Properties predicted by machine learning for possibly hypothetical materials (not simulated directly):

ML-r²SCAN+rVV10 with HSE06 band edges run on CuYCaTeSe2 [Cmcm], substitutional Mg impurity at the Y site (remark: further charges may be stable) finished: transition level above valence band (0/-1) = 0.03 eV